Surrogate-model predictions

Task: estimate the ML-predicted r2SCAN+rVV10 result for Cmcm Nb2B3(010) on I41/amd YPO4(100) (remark: this method failed a lab check: work of separation).
Answer: work of separation 1.34 J/m²

Q: What does ML-predicted r2SCAN+rVV10 give for a Cmc2₁ SrBi₂Ta₂O₉ (100)/R-3m NaErS₂ (10-14) junction?
A: The work of separation is 1.09 J/m².

Q: What does ML-predicted r2SCAN+rVV10 give for a Fm-3m NiSi₂ (111)/Pa-3 PdSb₂ (100) junction?
A: The work of separation is 1.34 J/m².

Task: estimate the ML-predicted r2SCAN+rVV10 result for Pm-3m SrHg(100) on Im-3m Nb(100).
Answer: work of separation 2.27 J/m²

Q: What does ML-predicted r2SCAN+rVV10 give for a P6₃/mmc AgCoO₂ (0001)/Pmc2₁ ScAlN₂ (110) [wurtzite (10-10)] junction?
A: The work of separation is 1.98 J/m².

Q: What does ML-predicted r2SCAN+rVV10 give for Fm-3m TiN(100) on I-4 ZnAl2Te4(100) (remark: this method failed a lab check: work of separation)?
A: The work of separation is 0.41 J/m².

Q: What does ML-predicted r2SCAN+rVV10 give for Ta₂B (101) covered by Fe (110) (remark: this method has passed no lab check, and failed one on pairs that react)?
A: The work of separation is 4.78 J/m².

Task: estimate the ML-predicted r2SCAN+rVV10 result for Pnna SnWO4(010) on I-42m Cu2CdSnS4(103).
Answer: work of separation 0.45 J/m²

Task: estimate the ML-predicted r2SCAN+rVV10 result for a P-6m2 NbN (10-12)/Cmcm TaB (001) junction.
Answer: work of separation 4.62 J/m²

Task: estimate the ML-predicted r2SCAN+rVV10 result for Pm-3m ScPd3(110) on P21/c Pt5Se4(001).
Answer: work of separation 2.02 J/m²

Task: estimate the ML-predicted r2SCAN+rVV10 result for an I4/mcm Ta₅Si₃ (110)/I-42d AgAlTe₂ (110) junction (remark: this method failed a lab check: work of separation).
Answer: work of separation 2.17 J/m²

Q: What does ML-predicted r2SCAN+rVV10 give for a P6₃/mmc Co (0001)/P312 SrGeTeO₆ (0001) junction (remark: this method failed a lab check: work of separation)?
A: The work of separation is 0.49 J/m².

Q: What does ML-predicted r2SCAN+rVV10 give for a Pm-3n W (110)/P2₁/c As₂Se₃ (010) junction (remark: this method failed a lab check: work of separation)?
A: The work of separation is 2.62 J/m².

Q: What does ML-predicted r2SCAN+rVV10 give for a R-3 MgTiO₃ (01-12)/Fm-3m LaN (100) junction?
A: The work of separation is 2.7 J/m².

Q: What does ML-predicted r2SCAN+rVV10 give for a Fddd Sc₂Se₃ (001)/F-43m InAs (110) junction?
A: The work of separation is 0.47 J/m².

Task: estimate the ML-predicted r2SCAN+rVV10 result for rutile-type SiO₂ (100) covered by AgMg (110) (remark: this method failed a lab check: a work of adhesion's change between two substrates).
Answer: work of separation 0.51 J/m²

Task: estimate the ML-predicted r2SCAN+rVV10 result for R-3m Bi(01-12) on P-3m1 ZrS2(0001) (remark: this method failed a lab check: work of separation).
Answer: work of separation 0.33 J/m²

Task: estimate the ML-predicted r2SCAN+rVV10 result for a P4₁2₁2 Ti₅Si₄ (001)/Pm-3m FeRh (100) junction.
Answer: work of separation 4.33 J/m²

Q: What does ML-predicted r2SCAN+rVV10 give for a P-3m1 HfTe₂ (0001)/P6/mmm LaZn₅ (10-10) junction?
A: The work of separation is 1.14 J/m².

Q: What does ML-predicted r2SCAN+rVV10 give for Mo(110) on ReB2(11−20) (rhenium diboride structure) (remark: this method has passed no lab check, and failed one on pairs that react)?
A: The work of separation is 5.59 J/m².

Q: What does ML-predicted r2SCAN+rVV10 give for P6222 NbSi2(10-10) on Pnma BaCl2(100) (remark: this method failed a lab check: work of separation)?
A: The work of separation is 0.76 J/m².

Task: estimate the ML-predicted r2SCAN+rVV10 result for a Fm-3m AcH₂ (111)/Fm-3m Au (111) junction.
Answer: work of separation 2.34 J/m²

Task: estimate the ML-predicted r2SCAN+rVV10 result for a R-3m Pt₃Te₄ (0001)/C2/m MnPS₃ (001) junction (remark: this method failed a lab check: work of separation).
Answer: work of separation 0.27 J/m²

Q: What does ML-predicted r2SCAN+rVV10 give for an I4/mmm TiGa₃ (001)/Pmmn Cu₃Sn (001) junction?
A: The work of separation is 2.34 J/m².

Q: What does ML-predicted r2SCAN+rVV10 give for R-3m LaCuO2(01-12) on P-4m2 AlInAs2(001) [zincblende (100)]?
A: The work of separation is 0.9 J/m².

Task: estimate the ML-predicted r2SCAN+rVV10 result for P63/mmc Cd(0001) on P63/mmc Pm(0001).
Answer: work of separation 1.82 J/m²

Q: What does ML-predicted r2SCAN+rVV10 give for a P6₃/mmc Zr₃Al₃C₅ (0001)/I4/mmm Sr₃Ti₂O₇ (001) junction (remark: this method failed a lab check: work of separation)?
A: The work of separation is 1.5 J/m².

Q: What does ML-predicted r2SCAN+rVV10 give for a P-6m2 InSe (0001)/Fm-3m Rb₂PtCl₆ (111) junction?
A: The work of separation is 0.23 J/m².

Q: What does ML-predicted r2SCAN+rVV10 give for P63/mmc La(0001) on P63/m Nb3S4(10-10)?
A: The work of separation is 2.15 J/m².

Q: What does ML-predicted r2SCAN+rVV10 give for a P6/mmm YSi₂ (11-20)/Fm-3m PbF₂ (111) junction (remark: this method failed a lab check: work of separation)?
A: The work of separation is 1 J/m².

Q: What does ML-predicted r2SCAN+rVV10 give for a Pm-3n Mo₃Ge (100)/Im-3m Nb (100) junction?
A: The work of separation is 4.61 J/m².

Q: What does ML-predicted r2SCAN+rVV10 give for a Pnma PtSi (100)/P-6m2 LiPd (10-11) junction?
A: The work of separation is 2.85 J/m².